Predictions of a model fitted to DFT for materials that may not exist.

SrPuO4 in C2/m by ML-r2SCAN meta-GGA => conduction-band effective mass 3.5 mₑ
cubic N$_2$Se$_3$ in Ia-3 by ML-r²SCAN+D4 => incompressibility 9.7 GPa
YMn₂Si₂ in I4/mmm by ML-DFT (PBEsol) => room-temperature resistivity 47 uOhm cm
amorphous As$_{0.22}$Te$_{0.71}$S$_{0.07}$ by ML-r²SCAN+D3 (remark: a learned potential made the glass) => formation energy E$_f$ 0.11 eV per atom
cubic Zn in Fm-3m, dilute limit of Si doping by ML-r2SCAN meta-GGA => enthalpy of dissolution of the solute from its elemental form 0.87 eV
Ba2Sr2AuBi2 in R-3m, neutral Sr vacancy, Sr-rich by ML-r²SCAN+rVV10 => formation enthalpy 1.22 eV
1T-TaS$_2$–Bi$_2$Se$_3$ monolayer interface by ML-r²SCAN+rVV10 with HSE06 band edges (remark: this method failed a lab check) => φ$_{Bn}$ -0.20 eV
PtTa/HfSiO$_4$ by ML-r2SCAN meta-GGA (remark: a learned potential made the glass; this method failed a lab check) => eWF 4.45 eV